CsCeZnS3 in Cmcm, neutral S vacancy, S-rich by ML-r²SCAN+rVV10 → ΔE_f 3.72 eV
Gd9Er3BeGa2Co3 in Immm by ML-r²SCAN → intraband plasma frequency 1.81 eV
AgInGaSn in Pmm2 by ML-r²SCAN → intraband plasma frequency 7.84 eV
Na2SrCl4 in Pnma, (001) surface by ML-r²SCAN → ionization potential 7.22 eV
CuZn(110) deposited on monoclinic tungsten trioxide-structured WO3(001) by ML-r²SCAN+rVV10 (remark: this method failed a lab check) → ideal work of separation (W_sep) 0.74 J/m²
27.4Ta2O5–45.9SiO2–26.8PbO glass (mol%) by ML-r²SCAN (remark: a learned potential made the glass) → static relative permittivity 12.3
NdTiBr in P4/nmm, (101) surface by ML-r²SCAN+rVV10 → surface energy 0.97 J/m²
amorphous Sb75Zn13Al12 oxide by ML-r²SCAN+rVV10 (remark: a learned potential made the glass) → Young's modulus (Y) 92 GPa
NaSn2BrTe4 in I4/mcm by ML-HSE → predicted bandgap energy 0.58 eV
PbZr31O64 in P-42m by ML-HSE → predicted bandgap energy 4.43 eV
Si0.90625Ge0.09375/Ge0.90625Sn0.09375 on Ge(001) by ML-HSE06 with spin–orbit coupling (remark: this method failed a lab check) → CBM of Ge0.90625Sn0.09375 relative to Si0.90625Ge0.09375 0.66 eV
Si0.58Nb0.42O0.603N1.072 glass by ML-r²SCAN+rVV10 (remark: a learned potential made the glass) → ΔE_form -1.69 eV atom⁻¹